# Surrogate-model predictions for real and hypothetical materials

[ML-DFT (r2SCAN)] Hf9TiAlN8 (I4/mmm), (110) surface: surface energy per unit area = 1.66 J m⁻²
[ML-r²SCAN+rVV10] GeIr2Te3(001) surface (P21, #4): surface energy per unit area = 1.13 J m⁻²
[ML-DFT (r2SCAN)] Sn3Ni4In7(1-31) surface (P1, #1): surface energy per unit area = 0.75 J m⁻²
[ML-DFT (r2SCAN)] Ag3Pd2Cu (P4/mmm), (110) surface: surface energy per unit area = 1.24 J m⁻²
[ML-DFT (r2SCAN)] HoBi2O4F(112) surface (P4/mmm, #123): surface energy per unit area = 0.63 J m⁻²
[ML-DFT (r2SCAN)] AsNb3V4O20(110) surface (Pm, #6): surface energy per unit area = 0.68 J m⁻²
[ML-DFT (r2SCAN)] Ni2Pt2H(12-32) surface (R-3m, #166): surface energy per unit area = 1.60 J m⁻²
[ML-DFT (r2SCAN)] In2Se5(101) surface (C2, #5): surface energy per unit area = 0.18 J m⁻²
[ML-DFT (r2SCAN)] CsZnSb(11-22) surface (P-6m2, #187): surface energy per unit area = 0.33 J m⁻²
[ML-DFT (r2SCAN)] Zr5Sb3 (P63/mcm), (10-10) surface: surface energy per unit area = 1.19 J m⁻²
[ML-DFT (r2SCAN)] KZn2InO4(11-20) surface (R-3m, #166): surface energy per unit area = 0.90 J m⁻²
[ML-RPBE] Pd5Ga7(31-3) surface (C2/m, #12): surface energy per unit area = 0.73 J m⁻²